Calculated results with some random noise added

Calculations on the -6 state of Sr_Ti + V_Ti complex in TiO2 (anatase) with approximate r2SCAN (remark: The guest and the vacancy have formal charges of one sign, so they may repel, and be kept together only by the definition) yield an activation energy for migration (along [1 0 0]) of 1.32 eV.
Calculations on Ge_i(0) in zircon, ZrSiO4 with approximate r2SCAN yield an activation energy for migration (along [0 0 1]) of 0.34 eV.
With approximate HSE06, we obtain for interstitial C in the -2 charge state in Y3Al5O12 in Ia-3d (garnet) a hopping barrier for long-range diffusion (in all three dimensions) of 1.72 eV.
With approximate r2SCAN, we obtain for Ga on W moving with a neighbouring V_W in W (bcc) a diffusion barrier (in all three dimensions) of 1.7 eV.
Calculations on the 0 state of the Pd interstitial in β-Ga2O3 with approximate HSE06 yield a hopping barrier for long-range diffusion (along [0 1 0]) of 0.21 eV.
Calculations on substitutional Re on the Ti sublattice diffusing with a Ti vacancy in TiC in Fm-3m (rock-salt) with approximate r2SCAN (remark: The search reached its limit of time before it had tried every likely hop, so a lower path is likelier than usual; The C atoms round a vacancy of Ti can bond to each other in many ways, of which a search meets only some) yield a migration barrier (in all three dimensions) of 4.7 eV.
Calculations on Mn_i(+1) in zinc-blende GaAs (unpaired electrons: 4) with approximate r2SCAN yield a migration enthalpy (in all three dimensions) of 0.51 eV.